Estimates, from a fitted model

# ML-estimated lattice constant a [Angstrom]; ML-estimated ΔH_f [eV/atom]; ML-estimated Debye temperature Θ_D [kelvins]; ML-estimated linear thermal expansion coefficient [10⁻⁶/K]; ML-estimated room-temperature thermal conductivity [W/(m K)]
hexagonal TbAuF (P-62m) = 5.018 -2.26 240 16 14
rhombohedral In2Zr5N3 (R-3m) = 3.316 -1.35 400 9 13
AlSiTe3 (R-3) = 7.12 -0.37 190 14 1.3
tetragonal Nd2ZnGe2 (P4/mbm) = 6.94 -0.81 310 13 9
DyF3.9H0.1Li (I41/a) = 5.581 -3.96 380 13 3.7
Sr3In0.3Co1.7O6 (R-3c) = 6.171 -2.39 380 12 1.8
trigonal Ba2(CAg2)F2 (P-3m1) = 4.489 -1.67 210 18 1.4
hexagonal WAs (P-6m2) = 3.376 -0.11 370 7.8 16
AlCrF6 (R-3) = 5.087 -3.41 530 17 5.4
RbIn9Ni2 (P6/mmm) = 8.85 -0.18 190 19 34
cubic SbO4 (F-43m) = 7.16 -0.63 340 15 7.1
cubic PtGeBi (F-43m) = 6.89 -0.31 220 12 4.9
tetragonal Si0.948Fe0.016Al0.048O2H0.018 (P4_2/mnm) = 4.522 -3.06 1000 4.7 24
tetragonal YbRu2Si2 (I4/mmm) = 4.112 -0.82 310 10 17
cubic Rb2NaGdCl6 (Fm-3m) = 10.04 -2.43 200 29 1.0
MgPrAgAs2 (P-3m1) = 4.389 -0.91 270 13 1.8
tetragonal NaLaTa2O7 (P4/mmm) = 4.121 -3.18 390 11 1.9
Cs3B12H12Cl (R-3m) = 10.50 -0.49 290 31 1.7
cubic Nd4FeMg (F-43m) = 13.61 -0.07 180 15 0.77
cubic ZrTi2Zn (Fm-3m) = 4.773 -0.16 320 10 15
cubic Na3NdFe4O12 (Im-3) = 7.46 -1.85 570 13 3.9
YbY (Pm-3m) = 4.294 -0.01 150 17 14
hexagonal Cs6HgTe4 (P6_3mc) = 11.58 -1.08 100 29 0.46
tetragonal Dy12Fe2.07Pb2.93 (I4/mmm) = 9.21 -0.39 200 12 1.0